ML estimates (not calculations).

A (101) slab of Mn-Ti-Ga compound MnTi₂Ga₃ in No. 62 was studied in ML-DFT (r2SCAN), where its work function Φ equals 4.22 eV.
1L-ZrS₃/Au (110) was studied in ML-r2SCAN+rVV10 with HSE06 band edges (remark: this method failed a lab check), where its n-type barrier height equals 0.11 eV.
Fe on Ca's site in CaGa2S4 in R-3m was studied in ML-r2SCAN with HSE06 band edges (remark: further charges may be stable), where its (+/0) thermodynamic transition level above the valence band edge equals 0.92 eV.
Within ML-r2SCAN+rVV10, aluminum-nitrogen glass (42 at.% Al and 58 at.% N, 2.550 g/cm3) (remark: a learned potential made the glass) is found to have a formation energy of -1.28 eV/atom.
Within an ML model of the study of a defect (r2SCAN, against HSE06's band edges, with one trapped carrier's self-interaction removed), a La-for-Ba substitution (La_Ba) in Ba₄ZrS₆ (barium zirconium sulfide) in No. 167 (remark: further charges may be stable) is found to have a defect formation energy at mid-gap under the most favorable growth conditions of -0.71 eV.
Interstitial S (Sᵢ) in Pt₃₁GeS₃₂ in No. 44 (in the growth that favours it most) was studied in ML-r2SCAN with HSE06 band edges (remark: further charges may be stable), where its energy of defect formation with the Fermi level at the gap centre equals 2.51 eV.
The (210) surface of Zn2Cd3O4F2 in P21 was studied in ML-DFT (r2SCAN), where its ionisation energy equals 5.90 eV.
BaSr₂S₃ (barium strontium sulfide) in No. 71 was studied in ML-DFT (r2SCAN), where its r2SCAN high-frequency relative permittivity equals 4.35.